Estimates, from a fitted model

For each compound: ML-estimated highest zone-center phonon frequency [THz]; ML-estimated Debye temperature [kelvin]; ML-estimated formation enthalpy [eV/atom]; ML-estimated total thermal conductivity [W/(m K)]
Hf2Ga6Hg3Se16 is 8.83 190 -0.79 0.60
SbSeF (Pnma) is 9.79 180 -1.13 1.5
TmSiPt is 10.2 280 -1.22 17
La3NdAu4O12 is 19.6 310 -2.09 2.4
Tb0.7Gd0.3H2 is 35.6 380 -0.73 26
NiC2O2 is 58.7 400 -0.66 8
AlCrBr6 is 12.2 150 -1.17 0.9
Li2Cu(CrO4)2 is 27.9 410 -1.78 2.3
ZrRu2Ge2 (I4/mmm) is 9.68 340 -0.63 15
KCSe0.8S0.2N is 62.1 180 -0.40 1.2
MgSe3 (P21/m) is 9.15 230 -0.71 1.6
Cs3GeO8 is 27.0 190 -1.22 0.9
Al0.9Sn0.1N is 24.6 820 -1.45 13
KSiNO is 33.2 540 -1.96 4.8
LiBr0.08Cl0.92 (Fm-3m) is 6.89 380 -2.09 2.2
Cs2HVS4 is 36.3 160 -1.08 0.9
Tl3PS3 is 14.0 120 -0.39 0.45
Nb2S5 is 14.7 290 -0.98 3.0
YbAsS4 is 13.3 230 -0.92 2.0
RbYH8N4 is 103 330 -0.52 1.9
Dy2C2O7 is 46.6 440 -2.78 2.1
Cs2SCl4O2 (C2/m) is 32.1 120 -1.56 0.51
SrWO3 is 19.9 440 -2.58 46
KSmLu3F13 is 16.4 330 -4.23 1.8
Mn0.28Sb0.72O2 (P42/mnm) is 22.5 490 -1.72 12
Ge0.93Sn0.07 (Fd-3m) is 8.91 340 -0.01 10
AgBi(AsSe3)2 is 7.62 170 -0.17 0.63
RbVOF4 is 31.1 220 -2.87 1.0
GeO5SrZr (P-1) is 25.9 440 -3.08 2.9
AgS2 is 14.4 240 -0.09 9
CsReS4 (I41/a) is 15.6 140 -0.71 1.4
Ba1.92Sr0.08NaIO6 is 21.7 380 -2.10 1.9